| compound | symmetry | system | functional | remark | result |
|---|---|---|---|---|---|
| InGa₇As₈ | F4̄3m, No. 216 | rhodium in an interstitial position (Rhᵢ) | an ML model of the study of a defect (r²SCAN, against HSE06's band edges) | further charges may be stable | E_form (mid-gap Fermi level, growth conditions favoring the defect) 2.5 eV |
| YAsO4 | I41/a | Mn on Y's site, in the growth that favours it most | ML-r²SCAN with HSE06 band edges | further charges may be stable | formation energy for EF in the middle of the band gap 0.9 eV |